C12H10O2PbS2 [P21/c] / ML-r2SCAN, quasi-harmonic to first order / direction-averaged linear expansion coefficient α_L(300 K) computed with the r2SCAN functional: 21 ppm/°C
Mn2TaSe4 [P-1] / ML-DFT (r2SCAN) / α_V/3 at room temperature: 13 ppm/°C
BiWSbO6 [Pca21] / ML-r2SCAN, quasi-harmonic to first order / direction-averaged linear expansion coefficient α_L(300 K) computed with the r2SCAN functional: 10 ppm/°C
TeSeO5 [P-1] / ML-r2SCAN, quasi-harmonic to first order / direction-averaged linear expansion coefficient α_L(300 K) computed with the r2SCAN functional: 17 ppm/°C
V4RuIr5 [P4/mmm] / ML-r2SCAN, quasi-harmonic to first order / direction-averaged linear expansion coefficient α_L(300 K) computed with the r2SCAN functional: 8 ppm/°C
LaBTeO6 [P-6c2] / ML-r2SCAN, quasi-harmonic to first order / direction-averaged linear expansion coefficient α_L(300 K) computed with the r2SCAN functional: 3 ppm/°C
orthorhombic MnAl6 / ML-DFT (r2SCAN) / α_V/3 at room temperature: 15 ppm/°C
Y3Mg2Sb3O14 [R-3m] / ML-r2SCAN, quasi-harmonic to first order / direction-averaged linear expansion coefficient α_L(300 K) computed with the r2SCAN functional: 8 ppm/°C
LaAu2 [Fd-3m] / ML-DFT (r2SCAN) / α_V/3 at room temperature: 15 ppm/°C
Al7FeO12 [C2/c] / ML-DFT (r2SCAN) / α_V/3 at room temperature: 5 ppm/°C
RaCaLa2O2F6 [R3m] / ML-r2SCAN, quasi-harmonic to first order / direction-averaged linear expansion coefficient α_L(300 K) computed with the r2SCAN functional: 17 ppm/°C
Ac2ZnO4 [Pnma] / ML-DFT (r2SCAN) / α_V/3 at room temperature: 7 ppm/°C
Nd4SnPt3O14 [Fd-3m] / ML-r2SCAN, quasi-harmonic to first order / direction-averaged linear expansion coefficient α_L(300 K) computed with the r2SCAN functional: 7 ppm/°C
ZnGa2GeN4 [I-42m] / ML-r2SCAN, quasi-harmonic to first order / direction-averaged linear expansion coefficient α_L(300 K) computed with the r2SCAN functional: 4 ppm/°C
CeMg [Cmcm] / ML-r2SCAN, quasi-harmonic to first order / direction-averaged linear expansion coefficient α_L(300 K) computed with the r2SCAN functional: 15 ppm/°C
ScSbO4 [Cmmm] / ML-r2SCAN, quasi-harmonic to first order / direction-averaged linear expansion coefficient α_L(300 K) computed with the r2SCAN functional: 4 ppm/°C
RaTi4O9 [Pmmn] / ML-r2SCAN, quasi-harmonic to first order / direction-averaged linear expansion coefficient α_L(300 K) computed with the r2SCAN functional: 8 ppm/°C
La5Ge3 [I4/mcm] / ML-r2SCAN, quasi-harmonic to first order / direction-averaged linear expansion coefficient α_L(300 K) computed with the r2SCAN functional: 13 ppm/°C
Sr2FeScO5 [Ima2] / ML-r2SCAN, quasi-harmonic to first order / direction-averaged linear expansion coefficient α_L(300 K) computed with the r2SCAN functional: 11 ppm/°C
LiBa7La16 [P6/mmm] / ML-r2SCAN, quasi-harmonic to first order / direction-averaged linear expansion coefficient α_L(300 K) computed with the r2SCAN functional: 15 ppm/°C
TiVCo2B2 [P4/nmm] / ML-DFT (r2SCAN) / α_V/3 at room temperature: 7 ppm/°C
MgSc4ZnN2 [P63/mmc] / ML-DFT (r2SCAN) / α_V/3 at room temperature: 11 ppm/°C
PbWO4 [P213] / ML-r2SCAN, quasi-harmonic to first order / direction-averaged linear expansion coefficient α_L(300 K) computed with the r2SCAN functional: 15 ppm/°C
Sc5V2InN6 [P-3m1] / ML-r2SCAN, quasi-harmonic to first order / direction-averaged linear expansion coefficient α_L(300 K) computed with the r2SCAN functional: 8 ppm/°C
Nb2AlN [P63/mmc] / ML-DFT (r2SCAN) / α_V/3 at room temperature: 7 ppm/°C
ThPa3C4 [P4/mmm] / ML-DFT (r2SCAN) / α_V/3 at room temperature: 7 ppm/°C
NaBaGe [Cmcm] / ML-DFT (r2SCAN) / α_V/3 at room temperature: 27 ppm/°C
Li2PbZnO4 [P2/m] / ML-r2SCAN, quasi-harmonic to first order / direction-averaged linear expansion coefficient α_L(300 K) computed with the r2SCAN functional: 21 ppm/°C
YScNi8B8 [R3m] / ML-r2SCAN, quasi-harmonic to first order / direction-averaged linear expansion coefficient α_L(300 K) computed with the r2SCAN functional: 9 ppm/°C
Ti2Al4C5 [R-3m] / ML-r2SCAN, quasi-harmonic to first order / direction-averaged linear expansion coefficient α_L(300 K) computed with the r2SCAN functional: 7 ppm/°C
Fe3ZnSn2 [P6/mmm] / ML-r2SCAN, quasi-harmonic to first order / direction-averaged linear expansion coefficient α_L(300 K) computed with the r2SCAN functional: 13 ppm/°C
Mg3CrCo8B22 [Fm-3m] / ML-r2SCAN, quasi-harmonic to first order / direction-averaged linear expansion coefficient α_L(300 K) computed with the r2SCAN functional: 7 ppm/°C